ML estimates (not simulated directly)

[ML-HSE06 hybrid DFT] KOCN (Pbcm, orthorhombic): sub-bandgap reflectance = 0.0412
[ML-HSE06 hybrid DFT] Sr2B2AsP3O16 (P2_12_12_1, orthorhombic): sub-bandgap reflectance = 0.0518
[ML-HSE06 hybrid DFT] Sr3Sc2S6 (I4/mmm, tetragonal): sub-bandgap reflectance = 0.142
[ML-HSE06 hybrid DFT] AgCdVO4 (Cmcm, orthorhombic): sub-bandgap reflectance = 0.120
[ML-HSE06 hybrid DFT] PbCu(AsO4)2 (Pc): sub-bandgap reflectance = 0.101
[ML-r2SCAN meta-GGA] RbBa2TiO4F (I4/mcm): sub-bandgap reflectance = 0.085
[ML-HSE06 hybrid DFT] KAlTe2 (I-42d, tetragonal): sub-bandgap reflectance = 0.150
[ML-r2SCAN meta-GGA] CaTi(SeO4)3 (R3c, rhombohedral): sub-bandgap reflectance = 0.078